| crystal | space group | case | method | remark | result |
|---|---|---|---|---|---|
| brookite-structured TiO2(110) covered by Ti(0001) | - | - | ML-r2SCAN+rVV10 with HSE06 band edges | - | Schottky barrier Φn 0.24 eV |
| crystalline Mo3AlC4 on amorphous Al2O3 | - | - | ML-r²SCAN | a learned potential made the glass | W_sep (unrelaxed) 1.52 J m-2 |
| BaSnSi3O9 | P-6c2 | K at the Ba position, at the chemical potential limit most favorable to the defect | ML-r2SCAN with HSE06 band edges | further charges may be stable | defect formation energy at mid-gap 0.16 eV |
| AlLi2AsO6 | P1 | - | ML-HSE | - | estimated energy gap 4.76 eV |
| YIr2Al8 | Immm | - | ML-r²SCAN | - | intraband plasma frequency 3.84 eV |
| (Po,Y)Ox-inserted amorphous SiO2/HfO2 at a cation dose of 3.6×10¹⁴ cm⁻² (50% Po, 50% Y) | - | - | ML-r²SCAN | a learned potential made the glass; this method failed a lab check; the HfO2 is largely crystalline | threshold-voltage change (ΔVTH) -0.736 V |
| K3TlBi2S6 | C2/m | - | ML-r2SCAN+rVV10 | - | estimated energy gap 1.39 eV |
| trigonal SiO2(10-10) covered by monoclinic SrNb2O6(010), coincidence cell 2 | - | - | ML-r2SCAN+rVV10 with HSE06 band edges | - | valence-band edge of SrNb2O6 above that of SiO2 0.71 eV |
| LaAl0.25Y0.75O3/CaZrO3 on SrTiO3(001) | - | - | an ML model of a dielectric-dependent hybrid + spin-orbit coupling | this method failed a lab check | conduction-band edge of CaZrO3 above that of LaAl0.25Y0.75O3 -1.07 eV |
| In0.1875Al0.6875Ga0.125As0.3125P0.6875/AlxGa1−xAs (x = 0.6875) heterojunction on GaAs(001) | - | - | ML-HSE06 + spin-orbit coupling | this method failed a lab check | conduction-band edge of Al0.6875Ga0.3125As above that of In0.1875Al0.6875Ga0.125As0.3125P0.6875 0.25 eV |
| ScSi2O6(10-10) slab | P63 | from the bulk band edges | ML-HSE | - | ionisation energy 9.10 eV |
| BiYO3/PbTixGe1−xO3 (x = 0.5) heterojunction on BaTiO3(001) | - | - | an ML model of a dielectric-dependent hybrid + spin-orbit coupling | this method failed a lab check | valence-band edge of BiYO3 above that of PbTi0.5Ge0.5O3 0.14 eV |
| Ba2YGaO5 | Imma | Ba monovacancy, at the chemical potential limit most favorable to the defect | ML-r2SCAN with HSE06 band edges | further charges may be stable | defect formation energy at mid-gap 0.44 eV |
| ErFeSi | Pnma | - | ML-r²SCAN | - | K0 99 GPa |
| Ba2MgBiAs | P3 | Li at the Ba position | ML-DD-RSH-CAM | further charges may be stable | (0/-1) acceptor level above the valence band 0.06 eV |
| Ho in contact with InGaP2(001) | - | - | ML-r²SCAN | - | interfacial energy γ -3.73 J m-2 |
| non-crystalline Nb0.66Ti0.34O1.093N0.825 | - | - | ML-r2SCAN+rVV10 | a learned potential made the glass | ΔEf -2.22 eV per atom |
| omega-Hf | - | single scandium impurity atom | ML-r²SCAN | - | heat of solution with respect to the pure elemental solute 0.03 eV |
| BaSnTe2 | P21/c | - | ML-r2SCAN+rVV10 | - | K0 23.8 GPa |
| VPd2Pt8 | C2/m | - | ML-r²SCAN | - | formation energy -0.22 eV per atom |
| film of cubic ZnSe(110) on tetragonal Ga2AsP(100) [zincblende (110)], coincidence cell 4 | - | - | ML-r2SCAN+rVV10 | this method failed a lab check | W_sep 1.52 J m-2 |
| P4/mmm NbRu(101) on P63/m Ba4Ta2O9(0001) | - | - | ML-r2SCAN+rVV10 with HSE06 band edges | this method failed a lab check | Schottky barrier Φn 1.76 eV |
| film of face-centered cubic Rh(100) on rhombohedral Bi2Te3(0001) | - | - | ML-r2SCAN+rVV10 with HSE06 band edges | this method failed a lab check | Schottky barrier Φn -0.54 eV |
| non-crystalline Si0.59Ba0.34Y0.07O1.142N0.322 | - | - | ML-r2SCAN with HSE06's shift | a learned potential made the glass; this method failed a lab check | estimated optical band gap Eg from the Tauc plot 4.83 eV |
| tellurium in aluminum at 750 K | - | - | ML-r²SCAN | - | GB segregation free energy -1.07 eV |
| Mo2(PO4)(P2O7) | C2 | (10-1) surface, from the bulk band edges | ML-r2SCAN+U | - | ionisation energy 6.43 eV |
| Ga2SnO2 | P-3 | - | ML-r2SCAN+rVV10 | - | formation energy -1.40 eV per atom |
| Ba6Mg2Bi2O15 | Imma | Bi on Mg's site | ML-r2SCAN with HSE06 band edges | further charges may be stable | (+1/0) donor level above the valence band 2.00 eV |
| TaPt3Mo2 | C2/m | - | ML-r²SCAN | - | intraband plasma frequency 4.03 eV |
| Ba7Cu8CoO16 | Cm | - | ML-r2SCAN+U | - | shear modulus G 39.3 GPa |
| GdBe2F7 | Pa-3 | - | ML-GGA-PBEsol | - | shear modulus G 21.6 GPa |
| MgHg2Te3(310) slab | Cmc21 | from the bulk band edges | ML-r²SCAN | - | ionisation energy 5.40 eV |